Neural-network predictions (not first-principles results).

1. La₃Au/amorphous ZrO₂: ML-DFT (r2SCAN) (remark: a learned potential made the glass; this method failed a lab check) effective work function 3.6 eV
2. largely disordered Tc3Sr on amorphous Al2O3 with 2 O/nm² between them: ML-DFT (r2SCAN) (remark: a learned potential made the glass; this method failed a lab check) effective work function 3.3 eV
3. BiHf/amorphous SiO₂: ML-DFT (r2SCAN) (remark: a learned potential made the glass; this method failed a lab check) effective work function 4.2 eV
4. Sn₃Ru/amorphous ZrO₂: ML-DFT (r2SCAN) (remark: a learned potential made the glass; this method failed a lab check) effective work function 4.3 eV
5. crystalline Mo₃AlN₄/amorphous ZrO₂: ML-DFT (r2SCAN) (remark: a learned potential made the glass; this method failed a lab check) effective work function 3.7 eV
6. largely disordered Hf3Pd on amorphous ZrO2 with 4.5 O/nm² between them: ML-DFT (r2SCAN) (remark: a learned potential made the glass; this method failed a lab check) effective work function 3.6 eV
7. TcPt/amorphous HfO₂, with 7 O/nm² at the interface: ML-DFT (r2SCAN) (remark: a learned potential made the glass; this method failed a lab check) effective work function 5.7 eV
8. crystalline Hf₃WC₄/amorphous HfO₂: ML-DFT (r2SCAN) (remark: a learned potential made the glass; this method failed a lab check) effective work function 4.0 eV
9. PtRu/amorphous ZrO₂: ML-DFT (r2SCAN) (remark: a learned potential made the glass; this method failed a lab check) effective work function 4.8 eV
10. Sr3Fe on amorphous ZrO2 with 4.5 O/nm² between them: ML-DFT (r2SCAN) (remark: a learned potential made the glass; this method failed a lab check) effective work function 3.5 eV
11. Si₃Hf/amorphous HfO₂: ML-DFT (r2SCAN) (remark: a learned potential made the glass; this method failed a lab check) effective work function 3.8 eV
12. HfIr on amorphous HfSiO4 with 2 O/nm² between them: ML-DFT (r2SCAN) (remark: a learned potential made the glass; this method failed a lab check) effective work function 4.3 eV
13. crystalline Ru₃Ir/amorphous Al₂O₃, with 7 O/nm² at the interface: ML-DFT (r2SCAN) (remark: a learned potential made the glass; this method failed a lab check) effective work function 6.2 eV
14. crystalline WZrN₂/amorphous Al₂O₃: ML-DFT (r2SCAN) (remark: a learned potential made the glass; this method failed a lab check) effective work function 4.5 eV
15. NiRh/amorphous HfSiO₄: ML-DFT (r2SCAN) (remark: a learned potential made the glass; this method failed a lab check) effective work function 4.8 eV
16. crystalline Zr3Nb on amorphous Al2O3: ML-DFT (r2SCAN) (remark: a learned potential made the glass; this method failed a lab check) effective work function 3.7 eV
17. Sc/amorphous Al₂O₃, with 4.5 O/nm² at the interface: ML-DFT (r2SCAN) (remark: a learned potential made the glass; this method failed a lab check) effective work function 3.3 eV
18. Ga/amorphous Al₂O₃: ML-DFT (r2SCAN) (remark: a learned potential made the glass; this method failed a lab check) effective work function 4.0 eV
19. ZnW/amorphous ZrO₂: ML-DFT (r2SCAN) (remark: a learned potential made the glass; this method failed a lab check) effective work function 3.9 eV
20. Hf₃Mo/amorphous ZrO₂, with 2 O/nm² at the interface: ML-DFT (r2SCAN) (remark: a learned potential made the glass; this method failed a lab check) effective work function 3.6 eV
21. MnW/amorphous HfO₂, with 7 O/nm² at the interface: ML-DFT (r2SCAN) (remark: a learned potential made the glass; this method failed a lab check) effective work function 4.6 eV
22. VMg/amorphous ZrO₂: ML-DFT (r2SCAN) (remark: a learned potential made the glass; this method failed a lab check) effective work function 3.6 eV
23. largely disordered AgRe/amorphous Al₂O₃: ML-DFT (r2SCAN) (remark: a learned potential made the glass; this method failed a lab check) effective work function 4.1 eV
24. largely disordered Ta3Be on amorphous ZrO2: ML-DFT (r2SCAN) (remark: a learned potential made the glass; this method failed a lab check) effective work function 3.7 eV
25. crystalline Ru3Ti on amorphous Al2O3: ML-DFT (r2SCAN) (remark: a learned potential made the glass; this method failed a lab check) effective work function 4.5 eV
26. largely disordered Ba3Nb on amorphous Al2O3: ML-DFT (r2SCAN) (remark: a learned potential made the glass; this method failed a lab check) effective work function 3.1 eV
27. crystalline W₃YC₄/amorphous HfO₂: ML-DFT (r2SCAN) (remark: a learned potential made the glass; this method failed a lab check) effective work function 3.9 eV
28. crystalline W on amorphous ZrO2: ML-DFT (r2SCAN) (remark: a learned potential made the glass; this method failed a lab check) effective work function 4.0 eV
29. Rh3V on amorphous ZrO2: ML-DFT (r2SCAN) (remark: a learned potential made the glass; this method failed a lab check) effective work function 4.5 eV
30. IrMo/amorphous SiO₂: ML-DFT (r2SCAN) (remark: a learned potential made the glass; this method failed a lab check) effective work function 4.3 eV
31. crystalline TaIrN₂/amorphous HfO₂: ML-DFT (r2SCAN) (remark: a learned potential made the glass; this method failed a lab check) effective work function 4.6 eV
32. ZrMg/amorphous HfSiO₄: ML-DFT (r2SCAN) (remark: a learned potential made the glass; this method failed a lab check) effective work function 3.7 eV